Please note that all values here are machine-learned estimates of the indicated method's results, not actual calculations or measurements. Some random noise has been added.

Turning to a single O interstitial with Cl on the O sublattice as its nearest neighbour in ZrO2 (remark: all defects neutral), the surrogate HSE06 pairwise binding energy amounts to 2.9 eV.
For a system consisting of the vacancy-dopant cluster In2GaV in Ge (remark: all defects neutral), the surrogate HSE06 overall binding energy is 2.9 eV.
The entry for the Pt/Si(111) heterointerface hosting an extra Ag atom between lattice sites (remark: an idealized interface) records the surrogate r2SCAN segregation energy per atom (most stable interface position minus a position inside the semiconductor) as about -3.39 eV.
The surrogate r2SCAN dopant segregation energy (best interface site relative to the semiconductor interior, negative if the interface is preferred) for amorphous Y2O3 on SiGe(001) with an interstitial B atom at the interface (remark: an idealized interface; a learned potential made the glass) is -1.77 eV.
In the surrogate r2SCAN description of the Ru interstitial at the Si(111) face beneath a layer of Ir (remark: an idealized interface), the segregation energy (minimum dopant energy over interface sites minus its energy within the semiconductor) is about -1.5 eV.
